{"formula": "intermetallic Sr2Mg4In3Al", "sg": "#115", "xc": "ML-r2SCAN", "absorption of a small sphere in water (700 to 1350 nm) [μm²/μm³]": 7.66}
{"formula": "intermetallic LaY11Mg6Mo4", "sg": "#164", "xc": "ML-r2SCAN", "absorption of a small sphere in water (700 to 1350 nm) [μm²/μm³]": 5.66}
{"formula": "intermetallic BaAu13", "sg": "#226", "xc": "ML-r2SCAN", "absorption of a small sphere in water (700 to 1350 nm) [μm²/μm³]": 3.94}
{"formula": "CaMgAl", "sg": "Imma", "xc": "ML-r2SCAN", "absorption of a small sphere in water (700 to 1350 nm) [μm²/μm³]": 4.23}
{"formula": "Co2Ag9SnGe2Pd3", "sg": "#139", "xc": "ML-r2SCAN", "absorption of a small sphere in water (700 to 1350 nm) [μm²/μm³]": 4.16}
{"formula": "Al4Ni2S", "sg": "C2/m", "xc": "ML-r2SCAN", "absorption of a small sphere in water (700 to 1350 nm) [μm²/μm³]": 6.23}
{"formula": "Y2ZnCrGa6Co3Au3", "sg": "#12", "xc": "ML-r2SCAN", "absorption of a small sphere in water (700 to 1350 nm) [μm²/μm³]": 4.85}
{"formula": "Sb2MgSe3", "sg": "#139", "xc": "ML-r2SCAN", "absorption of a small sphere in water (700 to 1350 nm) [μm²/μm³]": 4.29}
{"formula": "intermetallic Sr2NiSn6", "sg": "#164", "xc": "ML-r2SCAN", "absorption of a small sphere in water (700 to 1350 nm) [μm²/μm³]": 4.33}
{"formula": "intermetallic Pt3Ni4Al4", "sg": "#71", "xc": "ML-r2SCAN", "absorption of a small sphere in water (700 to 1350 nm) [μm²/μm³]": 4.57}
{"formula": "intermetallic CaAu2Mg3", "sg": "#191", "xc": "ML-r2SCAN", "absorption of a small sphere in water (700 to 1350 nm) [μm²/μm³]": 2.82}
{"formula": "Sr2Ga3Fe6Re3B2", "sg": "#4", "xc": "ML-r2SCAN", "absorption of a small sphere in water (700 to 1350 nm) [μm²/μm³]": 4.76}
{"formula": "intermetallic ZrY2Mg3Ga3", "sg": "#38", "xc": "ML-r2SCAN", "absorption of a small sphere in water (700 to 1350 nm) [μm²/μm³]": 4.36}
{"formula": "CoTi5N6", "sg": "C2/m", "xc": "ML-r2SCAN", "absorption of a small sphere in water (700 to 1350 nm) [μm²/μm³]": 6.02}
{"formula": "intermetallic AgSnGa", "sg": "#38", "xc": "ML-r2SCAN", "absorption of a small sphere in water (700 to 1350 nm) [μm²/μm³]": 2.08}
{"formula": "Sc3NbAl4In9Ni", "sg": "P4/mmm", "xc": "ML-r2SCAN", "absorption of a small sphere in water (700 to 1350 nm) [μm²/μm³]": 4.22}
{"formula": "Zr2PdIr3Zn4", "sg": "Pnma", "xc": "ML-r2SCAN", "absorption of a small sphere in water (700 to 1350 nm) [μm²/μm³]": 4.63}
{"formula": "Sc5SiTe4", "sg": "#166", "xc": "ML-r2SCAN+rVV10", "absorption of a small sphere in water (700 to 1350 nm) [μm²/μm³]": 9.8}
{"formula": "intermetallic La2Sc4Zn3Ga", "sg": "#8", "xc": "ML-r2SCAN", "absorption of a small sphere in water (700 to 1350 nm) [μm²/μm³]": 4.98}
{"formula": "CeGdCuRu2AuO2", "sg": "#186", "xc": "ML-r2SCAN", "absorption of a small sphere in water (700 to 1350 nm) [μm²/μm³]": 4.78}
{"formula": "ScMn3Co4CuPd3", "sg": "#67", "xc": "ML-r2SCAN", "absorption of a small sphere in water (700 to 1350 nm) [μm²/μm³]": 5.11}
{"formula": "magnesium gallium phosphide MgGa2P2", "sg": "#139", "xc": "ML-r2SCAN", "absorption of a small sphere in water (700 to 1350 nm) [μm²/μm³]": 1.86}
{"formula": "Y4MnLaBi2", "sg": "P2/m", "xc": "ML-r2SCAN", "absorption of a small sphere in water (700 to 1350 nm) [μm²/μm³]": 7.00}
{"formula": "intermetallic HfNiIrRh", "sg": "#47", "xc": "ML-r2SCAN", "absorption of a small sphere in water (700 to 1350 nm) [μm²/μm³]": 5.35}